{"formula": "1L-antimonene on a Mo (111) electrode", "xc": "ML-r²SCAN+rVV10 with HSE06 band edges", "remark": "this method failed a lab check", "Schottky barrier height for electrons [eV]": 1.03}
{"formula": "1L-WSSe (Se side down) on a TiN (100) electrode", "xc": "ML-r²SCAN+rVV10 with HSE06 band edges", "remark": "this method failed a lab check", "Schottky barrier height for electrons [eV]": 0.27}
{"formula": "monolayer MoSi2N4 on Ag(111)", "xc": "ML-r²SCAN+rVV10 with HSE06 band edges", "remark": "this method failed a lab check", "Schottky barrier height for electrons [eV]": 0.12}
{"formula": "1L-MoSSe (Se side down) on a Mg (0001) electrode", "xc": "ML-r²SCAN+rVV10 with HSE06 band edges", "remark": "this method failed a lab check", "Schottky barrier height for electrons [eV]": 0.59}
{"formula": "1L-MoSSe (S side down) on a TiTe2 electrode", "xc": "ML-r²SCAN+rVV10 with HSE06 band edges", "remark": "this method failed a lab check", "Schottky barrier height for electrons [eV]": 0.63}
{"formula": "1L-MoSe2 on a Rh (111) electrode", "xc": "ML-r²SCAN+rVV10 with HSE06 band edges", "remark": "this method failed a lab check", "Schottky barrier height for electrons [eV]": 0.92}
{"formula": "monolayer MoTe2 on Au(111)", "xc": "ML-r²SCAN+rVV10 with HSE06 band edges", "remark": "this method failed a lab check", "Schottky barrier height for electrons [eV]": 0.62}
{"formula": "1L-PtTe2 on a graphite electrode", "xc": "ML-r²SCAN+rVV10 with HSE06 band edges", "remark": "this method failed a lab check", "Schottky barrier height for electrons [eV]": 0.63}